Surrogate-model predictions

ML-estimated hybrid DFT (HSE06) run on h-BN, complex of lithium at an interstitial site and a boron antisite on the nitrogen site finished: E_bind (EF at midgap, positive means attraction) = 1.24 eV
surrogate hybrid DFT (HSE06) run on Si2N2O (Cmc21, No. 36), complex of a silicon vacancy defect and substitutional calcium on the silicon site finished: E_bind ((Ca_Si–Vac_Si)^× formed from Ca_Si^× + Vac_Si^×, positive means attraction) = 3.5 eV
ML-estimated hybrid DFT (HSE06) run on MgO (Fm-3m, No. 225), complex of manganese at an interstitial site and potassium at an interstitial site (remark: shallow levels aren't counted) finished: E(4+/3+) - E_VBM = 1.35 eV
surrogate hybrid DFT (HSE06) run on zinc-blende GaP (F-43m), F on P's site next to Re on Ga's site finished: E_bind ((F_P–Re_Ga)′′ formed from F_P′ + Re_Ga′, positive means attraction) = 1.12 eV
surrogate DFT (r2SCAN) run on zinc-blende CdTe, diffusion of the Cu_Cd-Vac_Cd complex, q=-2 finished: migration barrier = 1.4 eV
ML-predicted hybrid DFT (HSE06) run on diamond-cubic Ge, diffusion of interstitial gold, q=+1 finished: migration barrier = 0.18 eV
ML-predicted DFT (r2SCAN) run on rhombohedral AlLaO3, diffusion of interstitial vanadium, q=+2 finished: migration barrier = 2.02 eV
estimated hybrid DFT (HSE06) run on α-quartz SiO2 (P3221), C on Si's site next to K on Si's site (remark: shallow levels aren't counted) finished: E_CBM - E(-/2-) = 4.42 eV
ML-predicted hybrid DFT (HSE06) run on alpha-GaN, complex of oxygen at an interstitial site and substitutional chlorine on the nitrogen site finished: E_bind ((Cl_N–O_i)^× formed from Cl_N^•• + O_i′′, positive means attraction) = 2.48 eV
ML-hybrid DFT (HSE06) run on 2H-MoS2 (P63/mmc), Li on Mo's site next to O on S's site finished: E_bind (neutral defects, positive means attraction) = 0.76 eV
surrogate hybrid DFT (HSE06) run on wurtzite ZnO (P63mc, No. 186), complex of substitutional hafnium on the zinc site and substitutional calcium on the zinc site finished: E_bind ((Ca_Zn–Hf_Zn)^•• formed from Ca_Zn^× + Hf_Zn^••, positive means attraction) = 0.11 eV
ML-estimated hybrid DFT (HSE06) run on beta-Ga2O3 (C2/m), As on O's site next to Be on Ga's site finished: E_bind ((As_O–Be_Ga)′′ formed from As_O′ + Be_Ga′, positive means attraction) = -0.31 eV
ML-estimated hybrid DFT (HSE06) run on ZB GaAs, complex of substitutional iron on the gallium site and substitutional chlorine on the arsenic site finished: E_bind (neutral defects, positive means attraction) = 1.41 eV
estimated hybrid DFT (HSE06) run on HfO2 (Pca21, No. 29), complex of lithium at an interstitial site and substitutional tungsten on the hafnium site (remark: shallow levels aren't counted) finished: E(+/0) - E_VBM = 4.56 eV
surrogate hybrid DFT (HSE06) run on tetragonal rutile SnO2, complex of nitrogen at an interstitial site and substitutional scandium on the tin site finished: E_bind ((Sc_Sn–N_i)^•• formed from Sc_Sn^× + N_i^••, positive means attraction) = 1.73 eV
ML-hybrid DFT (HSE06) run on rutile GeO2 (P42/mnm), vacancy of O next to interstitial C (remark: shallow levels aren't counted) finished: E(2+/+) - E_VBM = 2.29 eV